## monoclinic BaOHBr (No. 12)
ML-r²SCAN results
isochoric specific heat capacity (298 K): 0.341 J g⁻¹ K⁻¹

## orthorhombic VP3Ru4O16 (No. 63)
ML-r²SCAN results
predicted E_g^dir: 0.34 eV

## cubic InSnCsO3 (No. 198)
ML-r²SCAN results
cohesive energy: 4.08 eV per atom

## tetragonal ordered Sr0.5Ca0.5PdBi2 (No. 107)
ML-r2SCAN+rVV10 results
transverse sound velocity: 1.46 km/s

## monoclinic Tl5Br2F3 (No. 12)
ML-r2SCAN+rVV10 results
energy separation between the two highest valence bands: 0.437 eV

## rhombohedral Au2Pt24RuFe7Li (No. 166)
ML-r²SCAN results
Poisson's ratio (μ): 0.348

## monoclinic HfAgRbSe3 (No. 11)
ML-r2SCAN+rVV10 results
predicted slope of the minimum direct gap vs. ln(V/V_0): 0.84 eV

## orthorhombic Au5Ni6Zr (No. 65)
ML-r²SCAN results
product of electrical resistivity ρ and carrier mean free path λ: 14.6 ×10⁻¹⁶ Ω m²